ML-r²SCAN+rVV10 gives WS2 monolayer contacted by Cu(110) a unrelaxed work of separation of 1.0 J/m².
ML-r²SCAN+U predicts that the triclinic Na2Co3(P2O7)2 (001) surface (P-1) (from the bulk band edges) has an ionization energy of 6.6 eV.